Estimates, from a fitted model

Table. ML-estimated band gap [electron-volts].
H1.7F0.3: 11.92
NaLaSi0.95Ge0.05Se4: 2.83
SnNO: 2.15
Li2Rh1.92Ni0.08SnSe6 (Cc): 0.65
Ga2MoPb3O9: 3.33
Sb2PbS4 (Fd-3m): 1.47
MgNaO6Sc3: 5.53
Cs2ZnGeSe4: 2.46